compound & space group & functional & ω_LO,max at Γ [cm-1] \\
\hline
NaCoW2O8 & C2/c & ML-DFT-r2SCAN & 970 \\
monoclinic ScPo2O5 & Cc, monoclinic & ML-r2SCAN+U & 704 \\
orthorhombic AuCs3Te2 & Ibam, orthorhombic & ML-DFT-r2SCAN & 155 \\
monoclinic NpVBaO6 & P2/c, monoclinic & ML-r2SCAN+U & 902 \\
orthorhombic AgNa2P & Cmcm, orthorhombic & ML-r2SCAN+rVV10 & 333 \\
orthorhombic CrOBr & Pmmn, orthorhombic & ML-r2SCAN+U+rVV10 & 645 \\
LaAuO3 & Pbcm & ML-DFT-r2SCAN & 683 \\
orthorhombic PtZnCuO4 & Imma, orthorhombic & ML-DFT-r2SCAN & 655 \\
Ba3Ga3NbTi2O14 & P321 & ML-DFT-r2SCAN & 839 \\
tetragonal Ga9Rb2Cs & I-4m2, tetragonal & ML-DFT-r2SCAN & 254 \\
monoclinic RbSiO2N4 & C2/c, monoclinic & ML-DFT-r2SCAN & 1542 \\
monoclinic CdSi2AsSe6 & P21/c, monoclinic & ML-r2SCAN+rVV10 & 480 \\
tetragonal Ca15PdO32 & I4/mmm, tetragonal & ML-DFT-r2SCAN & 931 \\
orthorhombic AlInCaSe4 & Cmcm, orthorhombic & ML-DFT-r2SCAN & 409 \\
trigonal LiNaKAs & P-3m1, trigonal & ML-DFT-r2SCAN & 352 \\
triclinic V2As3O12 & P-1, triclinic & ML-r2SCAN+U & 1007 \\
orthorhombic MoHf3N6 & Cmc21, orthorhombic & ML-DFT-r2SCAN & 917 \\
triclinic Au3Mn3YF21 & P-1, triclinic & ML-r2SCAN+rVV10 & 711 \\
orthorhombic Mg14SrAsO16 & Pna21, orthorhombic & ML-r2SCAN+U & 726 \\
monoclinic La2NSF & C2/m, monoclinic & ML-DFT-r2SCAN & 556 \\
rhombohedral RhDySr3O6 & R-3c, rhombohedral & ML-DFT-r2SCAN & 593 \\
monoclinic Ga4BaSe7 & Pc, monoclinic & ML-r2SCAN+rVV10 & 304 \\
Ag2Y2ZrS6 & P-31m & ML-DFT-r2SCAN & 340 \\
YAs3O9 & C2221 & ML-DFT-r2SCAN & 1041 \\
monoclinic Cr3Si4O12 & C2, monoclinic & ML-r2SCAN+U & 1173 \\
monoclinic ScAgBaSe3 & P21/m, monoclinic & ML-r2SCAN+rVV10 & 268 \\
BaSn2P2 & Pbca & ML-r2SCAN+rVV10 & 331 \\
orthorhombic MnZnMgO4 & Imma, orthorhombic & ML-r2SCAN+U & 719 \\
LiInSe2O8 & C2/c & ML-DFT-r2SCAN & 983 \\
orthorhombic NiSeO4 & Pmn21, orthorhombic & ML-r2SCAN+U & 936 \\
monoclinic ErO2H2F & P21/m, monoclinic & ML-r2SCAN+rVV10 & 3778 \\
rhombohedral RhGaSr3Se6 & R-3c, rhombohedral & ML-DFT-r2SCAN & 252 \\